# Approximate values from a learned model for materials that may not exist

With ML-r²SCAN, we obtain for rhombohedral BiCaTiP3O12 [R3c, no. 161] a rigidity modulus of 41.1 GPa.